ML estimates (not first-principles results):

At the ML-r²SCAN with hybrid band edges level, the interface between a-Nb₀.₈Ba₀.₂O₂.₂ and 1L MoS₂ (remark: a learned potential made the glass; this method failed a lab check) shows a conduction band offset (CBO, Nb₀.₈Ba₀.₂O₂.₂ relative to MoS₂) of 1.12 eV.

At the ML-r²SCAN with hybrid band edges level, the interface between a-Nb₀.₈Y₀.₂O₂.₃ and GaAs (remark: a learned potential made the glass; this method failed a lab check) shows a conduction band offset (CBO, Nb₀.₈Y₀.₂O₂.₃ relative to GaAs) of 0.76 eV.

At the ML-r²SCAN with hybrid band edges level, the interface between a-Sn₀.₈Ta₀.₂O₂.₁ and 4H-SiC (remark: a learned potential made the glass; this method failed a lab check) shows a conduction band offset (CBO, Sn₀.₈Ta₀.₂O₂.₁ relative to 4H-SiC) of -1.39 eV.

According to ML-r²SCAN with hybrid band edges, the interface between a-B₂Hf₂O₇ and 3C-SiC (remark: a learned potential made the glass; this method failed a lab check) has a conduction band offset (CBO, B₂Hf₂O₇ relative to 3C-SiC) of 2.80 eV.